Surrogate-model predictions

We ran ML-estimated r2SCAN+rVV10 on rhombohedral Ti₈C₅(011̄5) deposited on body-centered cubic Ta(100) and found that its work of separation is 3.5 J/m².
When monoclinic TiO(201̄) deposited on cubic NiAl(110) is calculated with ML-estimated r2SCAN+rVV10, the work of separation is 2.41 J/m².
When Chevrel-phase Mo₃Te₄(011̄2) deposited on hexagonal NiAs(101̄0) is calculated with ML-estimated r2SCAN+rVV10, the work of separation is 0.77 J/m².
We ran ML-estimated r2SCAN+rVV10 on cubic Fe(100) deposited on cubic KZnF₃(100) (remark: this method failed a lab check: work of separation) and found that its work of separation is 1.69 J/m².
We ran ML-estimated r2SCAN+rVV10 on face-centered cubic Au(111) deposited on rhombohedral MnTiO₃(011̄2) (remark: this method failed a lab check: work of separation) and found that its work of separation is 0.92 J/m².
When hexagonal Cd(0001) deposited on tetragonal Sn(110) is calculated with ML-estimated r2SCAN+rVV10, the work of separation is 0.96 J/m².
When Im-3m Na(110) on P42/mnm RuIn3(001) is calculated with ML-estimated r2SCAN+rVV10 (remark: this method failed a lab check: work of separation), the work of separation is 1.21 J/m².
We ran ML-estimated r2SCAN+rVV10 on cubic LaPd₃(100) deposited on rhombohedral LiPb(112̄0) and found that its work of separation is 2.32 J/m².
We ran ML-estimated r2SCAN+rVV10 on Fd-3m YIr2(111) on Fm-3m K2O(111) (remark: this method failed a lab check: work of separation) and found that its work of separation is 1.58 J/m².
When P-3m1 Ti2O(01-11) on F-43m LiAlGe(110) is calculated with ML-estimated r2SCAN+rVV10 (remark: this method failed a lab check: work of separation), the work of separation is 1.84 J/m².
When hexagonal BaAg₅(0001) deposited on trigonal Ti₂O(0001) is calculated with ML-estimated r2SCAN+rVV10, the work of separation is 3.09 J/m².
We ran ML-estimated r2SCAN+rVV10 on orthorhombic YCrO₃(001) deposited on tetragonal Si₃Ge(110) [diamond structure (100)] and found that its work of separation is 1.65 J/m².